Output of a DFT surrogate:

When monoclinic Sr2CaSn4S7 in P2/m, No. 10 is calculated with ML-r2SCAN+rVV10, the predicted energy band gap is 1.03 eV.